ML-HSE06 with spin–orbit coupling predicts that the junction between Zn0.9375Mg0.0625S0.5625Se0.4375 and In0.875Ga0.125As0.375P0.625, coherently strained to (001)-oriented AlAs0.5625Sb0.4375 (remark: this method failed a lab check) has a band offset VBM(first layer) − VBM(second layer) of -0.69 eV.
ML-HSE06 with spin–orbit coupling gives Hg0.375Mg0.625Se0.0625Te0.9375/Hg0.1875Mg0.8125Te on CdTe(001) (remark: this method failed a lab check) a band offset VBM(first layer) − VBM(second layer) of 0.22 eV.
ML-HSE06 with spin–orbit coupling predicts that the junction between In0.375Ga0.625As0.4375Sb0.5625 and In0.625Al0.25Ga0.125Sb, coherently strained to (110)-oriented GaSb (remark: this method failed a lab check) has a band offset VBM(first layer) − VBM(second layer) of -0.33 eV.
ML-HSE06 with spin–orbit coupling gives AlP/Al0.75Ga0.25As0.6875Sb0.3125 on GaAs(001) (remark: this method failed a lab check) a band offset VBM(first layer) − VBM(second layer) of -1.10 eV.
ML-HSE06 with spin–orbit coupling predicts that the junction between Hg0.5Mg0.5Se0.125Te0.875 and In0.125Ga0.875As0.3125Sb0.6875, coherently strained to (001)-oriented In0.1875Al0.8125Sb (remark: this method failed a lab check) has a band offset VBM(first layer) − VBM(second layer) of -0.70 eV.
ML-HSE06 with spin–orbit coupling predicts that the junction between In0.25Ga0.75As0.5625Sb0.4375 and In0.0625Al0.875Ga0.0625As, coherently strained to (110)-oriented GaAs0.5625Sb0.4375 (remark: this method failed a lab check) has a band offset VBM(first layer) − VBM(second layer) of 0.88 eV.
ML-HSE06 with spin–orbit coupling gives the junction between In0.6875Al0.125Ga0.1875As0.1875P0.8125 and InxAl1−xAs (x = 0.8125), coherently strained to (001)-oriented InP (remark: this method failed a lab check) a band offset VBM(first layer) − VBM(second layer) of -0.33 eV.
ML-HSE06 with spin–orbit coupling gives the junction between InxGa1−xAs (x = 0.4375) and In0.8125Al0.1875As0.875P0.125, coherently strained to (001)-oriented Al0.5625Ga0.4375Sb (remark: this method failed a lab check) a band offset VBM(first layer) − VBM(second layer) of 0.25 eV.
ML-HSE06 with spin–orbit coupling predicts that the junction between InxGa1−xAs (x = 0.125) and GaAs1−xPx (x = 0.875), coherently strained to (001)-oriented In0.375Ga0.625P (remark: this method failed a lab check) has a band offset VBM(first layer) − VBM(second layer) of 0.39 eV.
ML-HSE06 with spin–orbit coupling predicts that the junction between Si1−xSnx (x = 0.0625) and Si1−xGex (x = 0.59375), coherently strained to (001)-oriented Ge (remark: this method failed a lab check) has a band offset VBM(first layer) − VBM(second layer) of -0.22 eV.
ML-HSE06 with spin–orbit coupling gives In0.5Ga0.5As0.875Sb0.125/AlAs0.1875Sb0.8125 on GaSb(110) (remark: this method failed a lab check) a band offset VBM(first layer) − VBM(second layer) of 0.11 eV.
ML-HSE06 with spin–orbit coupling gives the junction between Ge and Si1−xGex (x = 0.03125), coherently strained to (001)-oriented Si0.25Ge0.75 (remark: this method failed a lab check) a band offset VBM(first layer) − VBM(second layer) of 0.64 eV.